{"compound": "In2Te4O11", "space_group": "C2/c", "system": "at 300 K", "method": "ML-r2SCAN meta-GGA", "κ_lat (c axis) [W/m-K]": 1.98}
{"compound": "AgIn₂O₃F", "space_group": "P2₁/m", "method": "ML-r2SCAN+rVV10", "zero-point vibrational energy [meV per atom]": 53.1}
{"compound": "CsAuBa2O4", "space_group": "Cmcm", "method": "ML-r2SCAN shifted to the HSE06 gap", "optical absorption edge at 10 μm⁻¹ (direct transitions only) [eV]": 4.41}
{"compound": "AgCuZnSiTe₄", "space_group": "I-4", "system": "N interstitial defect", "method": "ML-r2SCAN, against HSE06's band edges", "depth of the defect's deepest level from the nearer band edge [eV]": 0.327}
{"compound": "Y₂MoO₄(SO₃)₂", "space_group": "P-1", "method": "ML-HSE06 hybrid DFT", "estimated lowest direct bandgap [eV]": 3.23}
{"compound": "CoSi2N3", "space_group": "Cmc21", "system": "(100) surface, from the bulk band edges", "method": "ML-r2SCAN meta-GGA", "CBM depth below vacuum [eV]": 3.81}
{"compound": "LaIn6Bi2", "space_group": "C2/m", "method": "ML-r2SCAN+rVV10", "interband contribution to ε2 at 0.75 eV": 89}
{"compound": "Ga8Ta18Mn", "space_group": "Im-3m", "method": "ML-r2SCAN meta-GGA", "absolute value of the spin polarization at EF [%]": 1.2}
{"compound": "EuCu9Sn4", "space_group": "I4/mcm", "method": "ML-r2SCAN meta-GGA", "absorption cross section per unit volume of a small sphere in water from 700 to 1350 nm [μm²/μm³]": 3.99}
{"compound": "Ca₂Pt₇", "space_group": "P-3m1", "method": "ML-r2SCAN meta-GGA", "Poisson ratio": 0.323}
{"compound": "Y₄Rh₃Ga₁₆", "space_group": "P4/mmm", "method": "ML-r2SCAN meta-GGA", "ρλ product along the least favorable axis [×10⁻¹⁶ Ω m²]": 83}
{"compound": "Hf₂Co₃", "space_group": "Cmce", "method": "ML-r2SCAN meta-GGA", "luminous transmittance of a 10 nm thick film [%]": 17.9}